These calculated values have been blurred a little, so none is exact.

Estimated metastable transition level below conduction band (-1/-2) for the complex formed by an interstitial hydrogen atom and a missing yttrium atom in cubic yttrium oxide (Ia-3, #206) (approximate HSE06 hybrid DFT): about 4.12 eV.
When the junction between InP and In0.5Al0.5As0.9375P0.0625, (001) orientation, at the in-plane lattice constant of InP is treated with approximate HSE06+SOC, the hole barrier from the first layer into the second is about -0.06 eV.
Estimated binding energy (positive if they attract) (between neutral defects) for the complex formed by an interstitial lithium atom and strontium replacing hafnium in baddeleyite-type hafnium oxide (remark: the host may rearrange around Sr_Hf(0)) (approximate HSE06 hybrid DFT): about 4.82 eV.
If approximate r2SCAN meta-GGA is used for vacancy-assisted diffusion of substitutional cobalt on titanium sites in hcp titanium (P6_3/mmc, #194) (remark: The search reached its limit of time before it had tried every likely hop, so a lower path is likelier than usual), the resulting activation energy of diffusion is 3.03 eV.
